Machine-learning estimates for known or invented materials:

[ML-r²SCAN with HSE06 band edges] Na on top of O-terminated diamond(110) (remark: this method failed a lab check): electron barrier = 3.6 eV
[ML-r²SCAN with HSE06 band edges] LuB₂ on top of CdZnTe₂(110) (remark: this method failed a lab check): electron barrier = 0.5 eV
[ML-r²SCAN with HSE06 band edges] YIr on top of H-terminated diamond(111) (remark: this method failed a lab check): electron barrier = 3.5 eV
[ML-r²SCAN with HSE06 band edges] PtSn₂ on top of GaN(0001) (remark: this method failed a lab check): electron barrier = 0.9 eV
[ML-r²SCAN with HSE06 band edges] ScAs on top of AlGaN₂(101̄0) (remark: this method failed a lab check): electron barrier = 1.9 eV
[ML-r²SCAN with HSE06 band edges] V on O-terminated diamond(001) (remark: this method failed a lab check): electron barrier = 2.9 eV
[ML-r²SCAN with HSE06 band edges] La₅Si₃ on top of AlGaN₂(0001) (remark: this method failed a lab check): electron barrier = 0.7 eV
[ML-r²SCAN with HSE06 band edges] V₃Ge on top of ZnTe(001) (remark: this method failed a lab check): electron barrier = 1.5 eV